We used a machine-learned model to estimate what the named method would give for every value below; these are not calculations or measurements. Some random noise has been added.

Entry for the fluorine–zirconium complex (F_i–Zr_i) in IGZO (P2/m, an ordered alloy): ML-predicted DFT-HSE06 pairing energy (neutral pair from neutral constituents, positive = bound) = 4.1 eV.
In the case of Zr at an interstitial site attached to the P4V cluster in α-germanium (remark: all defects neutral), the interstitial-to-cluster binding energy from ML-predicted DFT-HSE06 is about 2.6 eV.
Applied to one Au atom in an interstitial position at the interface of Ge (110) with an overlayer of ScSi (CrB type) (remark: an idealized interface), ML-predicted DFT-r2SCAN gives the segregation energy (final minus initial energy as the dopant leaves the semiconductor interior for the best interface site) as -3.0 eV.
Turning to H at an interstitial site at the boundary between Si (111) and a film of VIr (relaxed from COD 2310206) (remark: an idealized interface), the ML-predicted DFT-r2SCAN segregation energy (best interface site versus semiconductor bulk, negative values favour pile-up) amounts to -1.4 eV.
For the Yb/Si (001) heterointerface hosting the Nb_i defect (remark: an idealized interface), the ML-predicted DFT-r2SCAN interfacial segregation energy is -0.99 eV.
The ML-predicted DFT-HSE06 data give the binding energy (positive if they attract) (between neutral defects) for the titanium-platinum pair (Ti(La)–Pt(i)) in hexagonal lanthanum oxide as 1.9 eV.
In this work, the best-site segregation energy (interface minus semiconductor interior) for one Ru atom in an interstitial position in the interfacial region of CuZn/Si (111) (remark: an idealized interface) at the ML-predicted DFT-r2SCAN level is about -1.1 eV.
We report the ML-predicted DFT-r2SCAN relaxed separation work for the Ir (111)/Al-terminated Ti₃AlC₂ (0001) interface after the addition of B impurities at 7.0e14 cm⁻² (remark: not checked against measurements) as about 3.79 J/m2.
Evaluating the binding energy E$_b$ for neutral pair from neutral constituents (positive if bound) for a complex of Pd in an interstitial position and Fe replacing Zn in cubic zinc monosulfide with ML-predicted DFT-HSE06 gives 1.37 eV.
What does ML-predicted DFT-r2SCAN give for the segregation energy (dopant energy at the best interface site minus that inside the semiconductor) of one Se atom in place of a host Si atom in the interfacial region of a-Sc₀.₉Hf₀.₁O₁.₅₅/Si (001) (remark: an idealized interface; a learned potential made the glass)? -1.4 eV.
Turning to Sr on Si's site next to interstitial vanadium in zinc-blende SiGe (F-43m, an ordered alloy), the ML-predicted DFT-HSE06 association energy for neutral defects (positive means attraction) amounts to about 2.45 eV.
ML-predicted DFT-r2SCAN | Cu (001) in contact with corundum-structured Al₂O₃ (0001) across an interface containing N at an areal density of 8.5 nm^-2 (remark: not checked against measurements) | relaxed work of separation (cost per unit area of detaching the film, with the impurity on the more favourable face) | about 0.3 J/m2
The entry for phosphorus substituting for oxygen paired with an interstitial copper atom in zircon-type hafnium(IV) silicate records the ML-predicted DFT-HSE06 Eb (neutral defects, positive if bound) as about 4.6 eV.
Applied to a Cl–N defect pair (Cl_{i}–N_{i}) in cuprite dicopper oxide, ML-predicted DFT-HSE06 gives the binding energy (positive if they attract) (between neutral defects) as 2.3 eV.
In ML-predicted DFT-r2SCAN, the interfacial work of separation associated with the Tl (0001)/TaC (001) boundary decorated with H at an areal density of 6.0 nm^-2 (remark: not checked against measurements) is 0.96 J/m2.
